Estimates for ideal, clean interfaces

At the ML-predicted r²SCAN+rVV10 level, a Ba3SnO(110)/TmMg(110) stack shows a work of separation W_sep of 0.97 J/m^2.
At the ML-predicted r²SCAN+rVV10 level, a TaSi2(10-10)/CdAs2O6(10-10) stack (remark: this method failed a lab check: work of separation) shows a work of separation W_sep of 3.19 J/m^2.
At the ML-predicted r²SCAN+rVV10 level, a CaTiO3(001)/BiAlO3(11-20) stack shows a work of separation W_sep of 2.85 J/m^2.
According to ML-predicted r²SCAN+rVV10, Pnnm PtGe2(110) on R-3m KErS2(10-14) (remark: this method failed a lab check: work of separation) has a work of separation W_sep of 0.71 J/m^2.
At the ML-predicted r²SCAN+rVV10 level, a Ge2As2Te5(0001)/cubic CdS(110) stack shows a work of separation W_sep of 0.26 J/m^2.
At the ML-predicted r²SCAN+rVV10 level, a Ca(111)/Ga2O3(11−20) (corundum structure) stack (remark: this method failed a lab check: a work of adhesion's change between two substrates) shows a work of separation W_sep of 3 J/m^2.
At the ML-predicted r²SCAN+rVV10 level, an IrO2(101)/Pb(100) stack shows a work of separation W_sep of 1.84 J/m^2.
According to ML-predicted r²SCAN+rVV10, I4/m Zr5Te4(100) on R-3m Sb(0001) has a work of separation W_sep of 0.38 J/m^2.
At the ML-predicted r²SCAN+rVV10 level, an Ir3Si(001)/TbN(100) stack (remark: this method failed a lab check: work of separation) shows a work of separation W_sep of 2.83 J/m^2.
According to ML-predicted r²SCAN+rVV10, P6/mmm CoSn(20-21) on Fm-3m Cu(100) has a work of separation W_sep of 2.77 J/m^2.
According to ML-predicted r²SCAN+rVV10, a NbP(101)/GeSe(100) stack (remark: this method failed a lab check: work of separation) has a work of separation W_sep of 1.31 J/m^2.
At the ML-predicted r²SCAN+rVV10 level, a Pt3Ge2(001)/Mo2N(100) stack shows a work of separation W_sep of 2.39 J/m^2.
According to ML-predicted r²SCAN+rVV10, a LaRh(010)/NiSi2(111) stack has a work of separation W_sep of 2 J/m^2.
At the ML-predicted r²SCAN+rVV10 level, a PdTe2(0001)/Ba2HfS4(001) stack (remark: this method failed a lab check: work of separation) shows a work of separation W_sep of 0.44 J/m^2.
According to ML-predicted r²SCAN+rVV10, a CsPbF3(110)/P2O5(100) stack has a work of separation W_sep of 0.48 J/m^2.
According to ML-predicted r²SCAN+rVV10, a Be(0001)/Si-terminated La2SiO5(010) (X1 oxyorthosilicate type) stack (remark: this method failed a lab check: a work of adhesion's change between two substrates) has a work of separation W_sep of 0.77 J/m^2.